Machine-learning estimates, not calculations

crystal	method	remark	work of separation W_sep [J/m^2]
hafnium oxide (001) (tetragonal zirconia type) covered by CuAu(101)	ML-r2SCAN+rVV10	this method failed a lab check: a work of adhesion's change between two substrates	0.85
zircon-type yttrium phosphate (100) covered by ruthenium(0001)	ML-r2SCAN+rVV10	this method failed a lab check: a work of adhesion's change between two substrates	0.94
thorium mononitride (100) covered by lead(111)	ML-r2SCAN+rVV10	-	1.33
silicon ditelluride (101̄0) covered by niobium triselenide (101̄)	ML-r2SCAN+rVV10	-	0.22
dihafnium silicide (101) covered by LaMg₂(111)	ML-r2SCAN+rVV10	-	2.29
zinc aluminate (100) covered by LaPt₂(100)	ML-r2SCAN+rVV10	this method failed a lab check: work of separation	3.08
gold(111) covered by pentaniobium trisilicide (100)	ML-r2SCAN+rVV10	-	3.48
SrCaGe(001) covered by trigonal silica(101̄0)	ML-r2SCAN+rVV10	-	2.52
iridium oxide (101) covered by cobalt digermanide (110)	ML-r2SCAN+rVV10	-	2.79
CaGeN₂(110) covered by disilicon dinitride oxide (100)	ML-r2SCAN+rVV10	-	2.03
Co₂MnSi(111) covered by titanium aluminide (001)	ML-r2SCAN+rVV10	-	5.23
barium hydride (001) covered by tantalum phosphide (101)	ML-r2SCAN+rVV10	this method failed a lab check: work of separation	1.03
calcium monophosphide (101̄0) covered by ruthenium(0001)	ML-r2SCAN+rVV10	this method failed a lab check: work of separation	2.77
P63/mcm Ta5N6(0001) on Fm-3m K2S(111)	ML-r2SCAN+rVV10	this method failed a lab check: work of separation	1.99
iron(II,III) oxide (100) covered by BaAg₅(101̄0)	ML-r2SCAN+rVV10	-	1.87
NbGa₃(001) covered by NiMnSb(100)	ML-r2SCAN+rVV10	-	2.9
P42/n Nb3Si(100) on Fm-3m ScS(100)	ML-r2SCAN+rVV10	-	2.15
P63/mmc Lu(0001) on P63/mmc V2AlC(0001)	ML-r2SCAN+rVV10	-	3.74
chromium antimonide (0001) covered by palladium silicide (0001)	ML-r2SCAN+rVV10	-	2.44
Pb(111) on LiNbO3(11−20) (lithium niobate structure)	ML-r2SCAN+rVV10	this method failed a lab check: a work of adhesion's change between two substrates	0.36
Y₅Si₃(101̄0) covered by platinum(111)	ML-r2SCAN+rVV10	-	4.63
PdGa(100) covered by platinum(110)	ML-r2SCAN+rVV10	-	3.74
I41md NbP(101) on Fm-3m SnTe(111)	ML-r2SCAN+rVV10	this method failed a lab check: work of separation	1.13
copper indium diselenide (103) covered by scandium trialuminide (111)	ML-r2SCAN+rVV10	this method failed a lab check: work of separation	1.57